Surrogate-model predictions

Formula & Method & Remark & Work of separation [J/m²] \\
\hline
KNO$_3$(11$\bar{2}$0) on a tetragonal ZrO$_2$(100) substrate & ML-estimated r²SCAN+rVV10 & - & 0.81 \\
Pt(100) on a MgPd(111) substrate & ML-estimated r²SCAN+rVV10 & - & 3.72 \\
Pb(111) deposited on CaWO$_4$(112) & ML-estimated r²SCAN+rVV10 & this method failed a lab check: a work of adhesion's change between two substrates & 0.4 \\
MoP(0001) on a Cu$_6$Sn$_5$(110) substrate & ML-estimated r²SCAN+rVV10 & - & 3.62 \\
BaNb$_4$O$_6$(100) on a LiF(100) substrate & ML-estimated r²SCAN+rVV10 & this method failed a lab check: work of separation & 0.84 \\
NbRh$_3$(100) on an Al(100) substrate & ML-estimated r²SCAN+rVV10 & - & 5.99 \\
Mg(0001) deposited on Zr-terminated CaZrO$_3$(010) & ML-estimated r²SCAN+rVV10 & this method failed a lab check: a work of adhesion's change between two substrates & 0.97 \\
DyCl$_3$(001) on a perovskite CaSnO$_3$(010) substrate & ML-estimated r²SCAN+rVV10 & - & 0.37 \\
I-42d SiO2(001) on P2/c ScTaO4(010) & ML-estimated r²SCAN+rVV10 & - & 2.42 \\
NbSi$_2$(10$\bar{1}$0) on a Fe(100) substrate & ML-estimated r²SCAN+rVV10 & - & 4.34 \\
Pm-3m YPd3(111) on Immm V3B4(001) & ML-estimated r²SCAN+rVV10 & - & 3.43 \\
Au(110) on a tetragonal ZrO$_2$(100) substrate & ML-estimated r²SCAN+rVV10 & this method failed a lab check: work of separation & 1.01 \\
Fddd TiSi2(111) on Im-3m Nb(110) & ML-estimated r²SCAN+rVV10 & - & 3.82 \\
ScPt(110) on a ScTaO$_4$(010) substrate & ML-estimated r²SCAN+rVV10 & this method failed a lab check: work of separation & 1.5 \\
Fm-3m LaH2(111) on R3m NiS(02-21) & ML-estimated r²SCAN+rVV10 & - & 2.52 \\
K$_2$SnCl$_6$(100) on a LiO(10$\bar{1}$2) substrate & ML-estimated r²SCAN+rVV10 & - & 0.82 \\
MgAu(110) on a rhombohedral LaAlO$_3$(10$\bar{1}$4) substrate & ML-estimated r²SCAN+rVV10 & this method failed a lab check: work of separation & 1.02 \\
NiB(111) on an In(101) substrate & ML-estimated r²SCAN+rVV10 & - & 1.63 \\
Pmmn Cu3Al(100) on Fm-3m ThO2(111) & ML-estimated r²SCAN+rVV10 & this method failed a lab check: work of separation & 1.04 \\
GaP(100) on a K$_2$SiF$_6$(110) substrate & ML-estimated r²SCAN+rVV10 & - & 0.27 \\
P6/mmm YbSi2(10-11) on Pm-3m TbHg(100) & ML-estimated r²SCAN+rVV10 & - & 2.3 \\
Cccm SrGa2Te4(010) on Immm Sr2PdO3(001) & ML-estimated r²SCAN+rVV10 & - & 0.55 \\
Y$_2$BiO$_2$(001) on an InTe(100) substrate & ML-estimated r²SCAN+rVV10 & - & 1.96 \\
AgMg(110) deposited on Ti-terminated Ti$_3$SiC$_2$(0001) & ML-estimated r²SCAN+rVV10 & this method has passed no lab check, and failed one on pairs that react & 3.04 \\
NbP(103) on a Cs$_2$P$_3$(100) substrate & ML-estimated r²SCAN+rVV10 & this method failed a lab check: work of separation & 0.69 \\
Cmcm ZrGe2(001) on P63/mmc Zn(0001) & ML-estimated r²SCAN+rVV10 & - & 1.48 \\
CoB(110) on a Sb$_2$AsS$_2$(20$\bar{1}$) substrate & ML-estimated r²SCAN+rVV10 & this method failed a lab check: work of separation & 1.5 \\
NdTe(100) on a PtCoO$_2$(11$\bar{2}$0) substrate & ML-estimated r²SCAN+rVV10 & - & 2.56 \\
AlGaAs$_2$(100) [zincblende (110)] on a SrBi$_2$Ta$_2$O$_9$(100) substrate & ML-estimated r²SCAN+rVV10 & - & 1.34 \\
P-6m2 WC(10-11) on R-3m GaGeTe(0001) & ML-estimated r²SCAN+rVV10 & this method failed a lab check: work of separation & 1.14 \\
Ca$_4$P$_2$O(001) on a Sr$_4$As$_2$O(001) substrate & ML-estimated r²SCAN+rVV10 & - & 0.65 \\
Pm-3m NdHg(110) on R-3m GeSb2Te4(0001) & ML-estimated r²SCAN+rVV10 & this method failed a lab check: work of separation & 1.22 \\